Approximate values from a learned model (not simulated directly):

| Crystal | Space group | Functional | Remark | Top optical phonon [cm⁻¹] |
|---|---|---|---|---|
| tetragonal LaRu2Si2 | I4/mmm | ML-r²SCAN | without LO-TO splitting | 379 |
| monoclinic erbium tantalate | P2/c | ML-r²SCAN | without LO-TO splitting | 820 |